Machine-learning estimates, not calculations

Task: estimate the surrogate hybrid DFT (HSE06) result for Cu replacing Zr complexed with La replacing Zr in monoclinic zirconium oxide (remark: shallow levels aren't counted).
Answer: transition level above valence band (-2/-3) 2.42 eV

Q: What does ML-hybrid DFT (HSE06) give for B on N's site next to Ga on B's site in h-BN (space group P63/mmc)?
A: The binding energy (positive if they attract) (B_N(+1) + Ga_B(0) + h⁺ → B_N–Ga_B(+2)) is 2.61 eV.

Q: What does ML-predicted hybrid DFT (HSE06) give for Na replacing Hf complexed with an interstitial N atom in monoclinic hafnium dioxide (space group No. 14) (remark: shallow levels aren't counted)?
A: The transition level above valence band (0/-1) is 1.87 eV.

Task: estimate the ML-estimated DFT (r2SCAN) result for migration of the Cr interstitial in aluminium oxide (Al2O3) (space group No. 12) (θ-phase, q = +2).
Answer: migration barrier 0.72 eV

Task: estimate the surrogate hybrid DFT (HSE06) result for Mn replacing Zn complexed with an interstitial C atom in B4 zinc(II) oxide (remark: shallow levels aren't counted).
Answer: transition level above valence band (+1/0) 1.87 eV

Q: What does ML-hybrid DFT (HSE06) give for Al replacing Zr complexed with an interstitial Be atom in HZO (HfZrO4) (space group No. 7) (an ordered alloy) (remark: shallow levels aren't counted)?
A: The transition level above valence band (+2/+1) is 0.45 eV.

Task: estimate the surrogate hybrid DFT (HSE06) result for Nb replacing C complexed with an interstitial F atom in 4H-silicon carbide (remark: shallow levels aren't counted).
Answer: transition level above valence band (0/-1) 2.96 eV

Task: estimate the ML-estimated hybrid DFT (HSE06) result for an As monovacancy complexed with an interstitial Li atom in zinc-blende gallium(III) arsenide.
Answer: binding energy (positive if they attract) (v_As(-1) + Li_i(+1) + 2 e⁻ → v_As–Li_i(-2)) 0.98 eV